Estimates, from a fitted model

# ML-estimated bulk modulus K [GPa]; ML-estimated characteristic Debye temperature [K]; ML-estimated thermal conductivity [W/(m K)]; ML-estimated linear thermal expansion coefficient [10⁻⁶/K]; ML-estimated heat of formation [eV/atom]
Nb(SrSb₃)₄ 39.8 196 2.6 16 -0.57
La6Ir2O13 134 358 2.4 9 -2.9
Ge₀.₄Si₀.₆O₂ 44.2 480 7.2 10 -2.7
Mg₁.₉₆S₀.₀₄Si (Fm3̄m, No. 225) 55 571 5.8 13 -0.24
SbReFe₂O₈ (P4₂/mnm, No. 136) 182 501 4.5 6.7 -1.6
PbO₁.₂S₀.₈ (R3̄m, No. 166) 48.9 190 1.5 16 -1.1
Be2S4Ge 71 449 7.1 8 -0.9
K₃In₆ClO₁₀ 89 328 3.0 15 -1.9
Ca₀.₃Ba₀.₇ZnSi₂O₆ 86 459 2.0 10 -3.0
Cr0.3In0.539Nb2.7Te4 76 216 1.6 11 -0.53
Cs₂RuO₃ 39.1 196 1.3 23 -1.5
Zn(ClO₃)₂ 20.9 272 1.6 35 -0.42
EuVSe₄ 40.9 182 1.2 14 -1.2
GaPbIO₂ 40.9 189 1.3 14 -1.5
Y₂SrAl₂O₇ (I4/mmm, No. 139) 176 655 4.4 9 -3.7
CsZn₂Cl₅ 14.2 167 0.71 28 -1.7